Note: every value here is a machine-learned estimate of the named method's result; none was calculated or measured. Some random noise has been added.

The ML-HSE value of the E$_b$ (neutral defects, energy cost of separating the pair) for a pair made of a substitutional Br impurity at the As site and Mo in an interstitial position in cubic BAs (No. 216) is about 1.43 eV.
For a system consisting of a complex of an adsorbed hafnium atom and a vacancy on the W sublattice at nearest-neighbour separation in WS2 monolayer, the ML-HSE neutral-pair binding energy is 6.97 eV.
What does ML-HSE give for the binding energy (positive if they attract) (between neutral defects) of nitrogen on the selenium site neighboring a chromium interstitial in 2H-WSe2? 1.6 eV.
Property: binding energy (separated minus paired, all defects neutral); system: the nearest-neighbour pair of an added manganese atom on top of the layer and one nitrogen atom in place of a host Se atom in MoSe2 monolayer; ML-HSE value: about 1.88 eV.
According to ML-HSE, the E_bind for neutral pair from neutral constituents (energy released on pairing) for a S–O defect pair (S_Te–O_Te) in zincblende CdTe equals 0.2 eV.
ML-HSE predicts the E<sub>bind</sub> (neutral defects, positive means attraction) for the Mg<sub>B</sub>–Na<sub>i</sub> complex in zinc-blende boron arsenide to be 2.7 eV.
For interstitial H next to interstitial Ru in cubic BAs (F-43m), the binding energy (positive if they attract) (between neutral defects) at the ML-HSE level of theory is 1.75 eV.
Modelling the Ti-La pair (Ti_{i}–La_{Al}) in alpha-Al2O3 (R-3c, No. 167) with ML-HSE, one finds that the binding energy Eb (isolated defects minus complex) for neutral defects is about 0.71 eV.
The binding energy Eb for neutral defects (positive if bound) that ML-HSE assigns to a fluorine–barium defect pair (FO–BaTi) in tetragonal SrTiO₃ is 3.7 eV.
For a F-for-C substitution complexed with vanadium at an interstitial site in 4H-silicon carbide, the binding energy (positive if they attract) (between neutral defects) expected from ML-HSE is 3.4 eV.
Property: binding energy (positive if they attract) (between neutral defects); system: Ru on Zr's site next to Se on O's site in monoclinic ZrO2 (P21/c); ML-HSE value: about 1.7 eV.
Within ML-HSE, the binding energy (neutral defects, positive = bound) for Ta on Ge's site next to interstitial O in alpha-quartz GeO2 (P3121) comes to 3.2 eV.
For the iron-hafnium pair (FeAl–HfAl) in alpha-alumina (R-3c), the ML-HSE complex binding energy (energy cost of separating the pair) for neutral defects is 2.10 eV.
The ML-HSE binding energy (positive if they attract) (between neutral defects) for Ca on Si's site next to Y on Zr's site in ZrSiO4 (I41/amd) is 0.4 eV.
For a system consisting of an iron interstitial neighboring a niobium interstitial (Feᵢ–Nbᵢ) in zinc telluride, the ML-HSE pairing energy for neutral defects (> 0 is attractive) is 2.3 eV.
If you need the binding energy E_b (neutral pair from neutral constituents, isolated defects minus complex) for the B-Zr pair (B(i)–Zr(B)) in cubic boron monoarsenide, ML-HSE gives 3.2 eV.
In ML-HSE, the E_bind (neutral pair from neutral constituents, isolated defects minus complex) associated with P on Ti's site next to interstitial F in anatase TiO2 (I41/amd) is 3.27 eV.
This section concerns a complex of a Ni substitutional on Zr and a Zn substitutional on Si (Ni_Zr–Zn_Si) in zirconium silicate (#141), whose binding energy of the complex (positive if bound) for neutral pair from neutral constituents in ML-HSE is 1.1 eV.
